Machine-learning estimates, not calculations

P replacing a Hf atom beside an In_Hf substitution in monoclinic HfO2 was studied in ML-estimated HSE06, where its charge-neutral pair binding energy equals 4.17 eV.
Substitutional Sb on the Si sublattice beside B in place of one Si atom in alpha-quartz SiO2 in P3221 was studied in ML-estimated HSE06, where its binding energy of the -2 complex equals -0.25 eV.
The nearest-neighbour configuration of one Mn atom in an interstitial position and the Zn_Al substitutional defect in α-Al2O3 was studied in estimated HSE06, where its binding energy at E_F = mid-gap equals 0.78 eV.
Within ML-estimated HSE06, a nearest-neighbor pair of a Cr_i interstitial and a cobalt atom at an interstitial site in diamond cubic Si in Fd-3m is found to have a binding energy at E_F = the valence band's top of -0.09 eV.
Within ML-estimated HSE06, potassium on the carbon site next to interstitial chlorine in 4H-SiC is found to have a binding energy associated with K_C(+2) + Cl_i(+1) → K_C–Cl_i(+3) of 0.58 eV.